Surrogate-model predictions

ML-r²SCAN+rVV10 predicts that TbHg(110) with a ruthenium(10-10) overlayer has an interfacial work of separation of 3.7 J/m².
ML-r²SCAN+rVV10 predicts that zinc selenide (111)B with a tantalum diboride (0001) overlayer (remark: this method failed a lab check: work of separation) has an interfacial work of separation of 2.63 J/m².
ML-r²SCAN+rVV10 predicts that PtSn2(110) with a bismuth(01-12) overlayer has an interfacial work of separation of 0.93 J/m².
ML-r²SCAN+rVV10 predicts that lithium arsenide (10-10) with a bcc tungsten(110) overlayer (remark: this method failed a lab check: work of separation) has an interfacial work of separation of 1.45 J/m².
ML-r²SCAN+rVV10 predicts that cesium oxide (0001) with a tungsten disilicide (101) overlayer (remark: this method failed a lab check: work of separation) has an interfacial work of separation of 0.73 J/m².
ML-r²SCAN+rVV10 gives gadolinium tantalate (010) with a bcc tungsten(110) overlayer (remark: this method failed a lab check: work of separation) an interfacial work of separation of 1.79 J/m².
ML-r²SCAN+rVV10 predicts that I4/mmm Ba4Sb2O(001) on P4/nmm Ba2OTe(001) has an interfacial work of separation of 0.66 J/m².
ML-r²SCAN+rVV10 gives Ga2AsP(100) [zincblende (110)] with an YPt2(100) overlayer (remark: this method failed a lab check: work of separation) an interfacial work of separation of 1.95 J/m².
ML-r²SCAN+rVV10 gives P63/mmc NbSe2(0001) on P4/nmm CuMnAs(100) an interfacial work of separation of 1.1 J/m².
ML-r²SCAN+rVV10 predicts that niobium triselenide (001) with a scandium trialuminide (110) overlayer has an interfacial work of separation of 1.67 J/m².
ML-r²SCAN+rVV10 gives tantalum dioxide (100) with an yttrium dihydride (110) overlayer an interfacial work of separation of 1.86 J/m².
ML-r²SCAN+rVV10 predicts that PtSn(10-10) with a titanium nitride (100) overlayer has an interfacial work of separation of 0.99 J/m².
ML-r²SCAN+rVV10 gives P4/mmm FePt(001) on P42/mnm RuO2(110) an interfacial work of separation of 3.33 J/m².
ML-r²SCAN+rVV10 predicts that titanium nickel tin (110) with an iron diselenide (101) overlayer has an interfacial work of separation of 2.36 J/m².
ML-r²SCAN+rVV10 gives calcium sulfate (001) with a rhenium(10-10) overlayer (remark: this method failed a lab check: work of separation) an interfacial work of separation of 0.65 J/m².
ML-r²SCAN+rVV10 gives Pd7Se4(010) with a vanadium monoboride (111) overlayer an interfacial work of separation of 3.03 J/m².
ML-r²SCAN+rVV10 predicts that Pnma NiGe(001) on Fm-3m Ir(100) has an interfacial work of separation of 4.08 J/m².
ML-r²SCAN+rVV10 predicts that Na4OI2(001) with a Nb5B6(010) overlayer (remark: this method failed a lab check: work of separation) has an interfacial work of separation of 0.68 J/m².
ML-r²SCAN+rVV10 predicts that LuPd(111) with a platinum(111) overlayer has an interfacial work of separation of 4.33 J/m².
ML-r²SCAN+rVV10 gives InGaSb2(001) [zincblende (100)] with a Nb3B4(001) overlayer (remark: this method failed a lab check: work of separation) an interfacial work of separation of 2.72 J/m².
ML-r²SCAN+rVV10 gives bismuth selenide (0001) with a trigonal lanthanum oxide (01-11) overlayer an interfacial work of separation of 0.45 J/m².
ML-r²SCAN+rVV10 predicts that IGZO(11-20) with a lithium(110) overlayer (remark: this method failed a lab check: work of separation) has an interfacial work of separation of 2.62 J/m².
ML-r²SCAN+rVV10 gives titanium nickel tin (110) with a tantalum triselenide (001) overlayer (remark: this method failed a lab check: work of separation) an interfacial work of separation of 1.65 J/m².
ML-r²SCAN+rVV10 gives Fm-3m HfN(100) on I4/mmm NbGa3(001) an interfacial work of separation of 2.32 J/m².
ML-r²SCAN+rVV10 gives ZrW2(110) with a zirconium digermanide (021) overlayer an interfacial work of separation of 3.91 J/m².
ML-r²SCAN+rVV10 predicts that P213 RhSi(110) on Pnma LaYO3(100) (remark: this method failed a lab check: work of separation) has an interfacial work of separation of 1.54 J/m².
ML-r²SCAN+rVV10 gives Pb(111) on YB-ended YB2(11−21) (aluminium diboride structure) (remark: this method has passed no lab check, and failed one on pairs that react) an interfacial work of separation of 1.32 J/m².
ML-r²SCAN+rVV10 predicts that Pm-3m YMg(111) on C2/m Ta2Te3(20-1) has an interfacial work of separation of 1.5 J/m².
ML-r²SCAN+rVV10 gives Nb2B3(111) with a tantalum(100) overlayer an interfacial work of separation of 4.44 J/m².
ML-r²SCAN+rVV10 gives Pm-3m LaPb3(100) on Pm-3m RbCaF3(100) (remark: this method failed a lab check: work of separation) an interfacial work of separation of 0.6 J/m².
ML-r²SCAN+rVV10 gives X1 oxyorthosilicate-structured lanthanum oxyorthosilicate (−101) covered by yttrium(0001) (remark: this method failed a lab check: a work of adhesion's change between two substrates) an interfacial work of separation of 1.49 J/m².
ML-r²SCAN+rVV10 predicts that indium(001) with an erbium antimonide (100) overlayer has an interfacial work of separation of 0.9 J/m².